Estimated by a model fitted to DFT

formula, space group, case, method, remark, result
monoclinic ZrO2, -, F_i defect directly beside a vacant O site, surrogate HSE06, shallow levels aren't counted, "0/-1 level, VBM-referenced 4.38 eV"
β-Ga2O3, -, Na interstitial beside a Mn_Ga substitution, estimated HSE06, shallow levels aren't counted, transition level below conduction band (+3/+2) 3.97 eV
ZrSiO4, I41/amd, "migration of interstitial Sc, zircon-type, charge +3", estimated r2SCAN, -, rate-limiting migration barrier 0.52 eV
wurtzite AlN, P63mc, gallium atom occupying an aluminum site next to interstitial oxygen, ML-estimated HSE06, -, binding energy (attraction positive) for Ga_Al(0) + O_i(0) → Ga_Al–O_i(0) -0.04 eV
4H-SiC, P63mc, Cr at an interstitial site and the Be-on-Si substitution on neighbouring sites, ML-HSE06, -, association energy for Be_Si(-1) + Cr_i(+1) → Be_Si–Cr_i(0) 3.19 eV
α-Al2O3, R-3c, C substituting for O directly beside substitutional Fe on the Al site, ML-HSE06, -, pair binding energy (C_O(+6) + Fe_Al(0) → C_O–Fe_Al(+6)) 0.63 eV
diamond cubic elemental silicon, "Fd-3m, cubic", pair made of a substitutional indium dopant and vanadium in an interstitial position, ML-estimated HSE06, -, association energy for In(Si)^{1-} + vanadium(i)^{2+} ⇌ (In(Si)–vanadium(i))^{1+} (> 0 is attractive) 1.12 eV
polar orthorhombic HfO2, -, "Sc replacing a Hf atom next to an extra, interstitial K atom", ML-HSE06, -, "complex binding energy, Sc_Hf(-1) + K_i(-1) → Sc_Hf–K_i(-2) 0.19 eV"
quartz-type GeO2, -, interstitial F next to interstitial K, ML-predicted HSE06, -, fixed-charge binding energy (q = +1) 0.48 eV
"Hf0.5Zr0.5O2 in hafnia's polar orthorhombic form, with Hf and Zr in alternate (001) planes", -, vacancy on the O sublattice paired with an interstitial Li atom at nearest-neighbour distance, ML-estimated HSE06, -, binding energy (Fermi level at the host's own trapped hole's level) 0 eV
hexagonal GaN, -, first-neighbour pair formed by a single As atom replacing N and a single Ni interstitial, estimated HSE06, -, E_B (neutral) 0.29 eV
fluorite CaF2, -, interstitial Al atoms carrying total charge -1, estimated HSE06, -, migration enthalpy 0.88 eV
bulk hexagonal BN, -, Na_B-Cr_i complex, surrogate HSE06, -, "complex binding energy, Na_B(-2) + Cr_i(+1) → Na_B–Cr_i(-1) 3.5 eV"
C, Fd-3m, first-neighbour pair formed by the As-on-C substitution and substitutional W on the C site, ML-estimated HSE06, -, binding energy (positive if they attract) (between neutral defects) 2.42 eV
α-quartz SiO2, -, C at an O site next to a Ca_Si substitution, ML-estimated HSE06, shallow levels aren't counted, transition level for +2/+1 relative to the VBM 2.71 eV
bixbyite Sc2O3, -, "Mo atom at an interstitial site, q = +2", ML-predicted r2SCAN, -, energy barrier for diffusion (excluding formation) 2.13 eV
bulk 2H-MoS2, -, interstitial Li atom paired with a vacancy on the Mo sublattice at nearest-neighbour distance, surrogate HSE06, shallow levels aren't counted, energy of the 0/-1 transition above the valence band top 0.3 eV
zinc-blende InP, F-43m, vacancy on the P sublattice next to Ga at a site normally held by P, ML-predicted HSE06, shallow levels aren't counted, thermodynamic 0/-1 level above the valence band 0.91 eV